Within ML-r²SCAN, SrZr(BO3)2 (R-3) is found to have a maximum phonon gap of 260 cm-1. Within ML-r²SCAN, Na4Mg(SCP)6 (P21, #4) is found to have a maximum phonon gap of 662 cm-1. Li4Cu2TaVS8 (P-4m2, #115) was studied in ML-r2SCAN+rVV10, where its maximum phonon gap equals 49 cm-1. Within ML-r2SCAN+rVV10, CuP3 (C2/m, #12) is found to have a maximum phonon gap of 30 cm-1. Within ML-r²SCAN, Y3Mg9Te2Pd2 (P-1, #2) is found to have a maximum phonon gap of 11 cm-1. strontium zinc oxide (Cmcm, #63) was studied in ML-r²SCAN, where its maximum phonon gap equals 11 cm-1. Within ML-r²SCAN, YLuO3 (R3c) is found to have a maximum phonon gap of 36 cm-1. Mg2GaAsN4 (Pmn21) was studied in ML-r²SCAN, where its maximum phonon gap equals 48 cm-1. Within ML-r2SCAN+rVV10, CdGa2TeSe3 (P1, #1) is found to have a maximum phonon gap of 14 cm-1. Within ML-r²SCAN, LaNi2 (Fd-3m, #227) is found to have a maximum phonon gap of 0 cm-1. Within ML-r²SCAN, Cr2AlN (R-3m, #166) is found to have a maximum phonon gap of 99 cm-1. Within ML-r²SCAN, RbBeScO3 (P21/m, #11) is found to have a maximum phonon gap of 29 cm-1.